Approximate values from a learned model for possibly hypothetical materials:

compound, symmetry, theory, refractive index extrapolated to infinite wavelength
BrKO₂Zn, #59, ML-r2SCAN+rVV10 shifted to the HSE06 gap, 1.7
Ac₂BiLiO₆, #14, ML-r2SCAN shifted to the HSE06 gap, 2.1
F₁₀RbSc₃, #51, ML-r2SCAN shifted to the HSE06 gap, 1.50
B₂C₂Sr, #140, ML-r2SCAN shifted to the HSE06 gap, 3.3
DyGaS3, Pnma, ML-r2SCAN shifted to the HSE06 gap, 2.6
As₂AuLaO₇, #5, ML-r2SCAN shifted to the HSE06 gap + SOC, 1.9
F₄₈Ge₈Na₇RbTl₈, #44, ML-r2SCAN shifted to the HSE06 gap, 1.55
STe₃Zn₄, #215, ML-r2SCAN shifted to the HSE06 gap, 2.6
Ag2Mn(SO4)F3, P21/c, ML-r2SCAN+U shifted to the HSE06 gap, 1.8
HfI₆O₁₈Rb₂, #19, ML-r2SCAN shifted to the HSE06 gap, 1.9
Cs₃F₇Po, #8, ML-r2SCAN shifted to the HSE06 gap, 1.55
BaBrF, #129, ML-r2SCAN+rVV10 shifted to the HSE06 gap, 1.8
CuNd₃S₇Sr, #173, ML-r2SCAN shifted to the HSE06 gap, 2.6
BaLaO₅Rh, #14, ML-r2SCAN+U shifted to the HSE06 gap, 2.5
Br₂₁CaCl₄GeIn₁₂, #12, ML-r2SCAN+rVV10 shifted to the HSE06 gap, 2.2
AuCeF₅, #15, ML-r2SCAN shifted to the HSE06 gap, 1.8
CCl₁₈Rb₄Zr₆, #12, ML-r2SCAN+rVV10 shifted to the HSE06 gap, 2.0
RbS₂, #8, ML-r2SCAN+rVV10 shifted to the HSE06 gap, 1.9
Bi₄Ga₂S₉, #4, ML-r2SCAN shifted to the HSE06 gap + SOC, 3.1
H₂₂C₂₃S₅N₆, #15, ML-r2SCAN+rVV10 shifted to the HSE06 gap, 1.9
CsF₆LaSn, #143, ML-r2SCAN shifted to the HSE06 gap, 1.7
As₇Ge₈PrTe₈, #12, ML-r2SCAN shifted to the HSE06 gap, 4.6
AgNa₅O₂Te, #123, ML-r2SCAN shifted to the HSE06 gap, 1.9
GaNiS₈Sc₄, #22, ML-r2SCAN shifted to the HSE06 gap, 2.7
O₉Ti₂, #2, ML-r2SCAN+rVV10 shifted to the HSE06 gap, 1.9
Ba₂FeO₆Os, #225, ML-r2SCAN shifted to the HSE06 gap, 2.5
Sr2HgSe3, P2/m, ML-r2SCAN+rVV10 shifted to the HSE06 gap, 2.5
Br₄PbSr, #12, ML-r2SCAN shifted to the HSE06 gap + SOC, 2.0
H₇NNiO₇Si₃, #19, ML-r2SCAN+U+rVV10 shifted to the HSE06 gap, 1.57
Bi2ZnO4, C2/m, ML-r2SCAN+rVV10 shifted to the HSE06 gap, 2.3
Al₂HgSb₄Si, #121, ML-r2SCAN shifted to the HSE06 gap, 3.5
CsK₃O₅Sb₂, #8, ML-r2SCAN shifted to the HSE06 gap, 1.8